Machine-learning estimates, not calculations

{"compound": "SrH2 (100)/CaMoO4 (001) interface", "method": "surrogate r²SCAN+rVV10", "ideal work of separation (W_sep) [J/m²]": 0.9}
{"compound": "ZrC (100)/TaB (111) interface", "method": "surrogate r²SCAN+rVV10", "ideal work of separation (W_sep) [J/m²]": 3.1}
{"compound": "Ca4As2O (001)/Er2O2Se (0001) interface", "method": "surrogate r²SCAN+rVV10", "ideal work of separation (W_sep) [J/m²]": 0.7}
{"compound": "TiAl-terminated Ti3AlN (001)–Pt3Sn (111) interface", "method": "surrogate r²SCAN+rVV10", "remark": "this method has passed no lab check, and failed one on pairs that react", "separation work [J/m²]": 3.7}